Machine-learning estimates, not calculations

We ran ML-predicted r²SCAN+rVV10 on Pm-3m ThRh3(111) on P4/nmm NdOBr(001) (remark: this method failed a lab check: work of separation) and found that its work of separation is 0.58 J/m².

When a film of gallium(III) selenide (010) [Cc] on calcium sulfide (100) [Fm-3m] is calculated with ML-predicted r²SCAN+rVV10, the work of separation is 0.6 J/m².